crystal & symmetry & system & functional & remark & result \\
\hline
monoclinic Bi2K3S6Tl & C2/m & temperature: 300 K & ML-DFT-r2SCAN & - & isotopically pure lattice thermal conductivity 1.1 W/m·K \\
Zr15MoO6P18 & R3 & (11-20) surface & ML-DFT-r2SCAN & - & γ_surf 1.1 J m-2 \\
rhombohedral IrNi2Rh2 & R-3m & - & ML-DFT-r2SCAN & - & electron-phonon resistivity at 300 K 10 uOhm cm \\
InP1−xSbx (x = 0.0625)/HgxCd1−xS (x = 0.4375) heterostructure (substrate: In0.9375Al0.0625As(110)) & - & - & ML-HSE06 with spin–orbit coupling & this method failed a lab check & valence band discontinuity ΔEv (positive if higher in InP0.9375Sb0.0625) 0.6 eV \\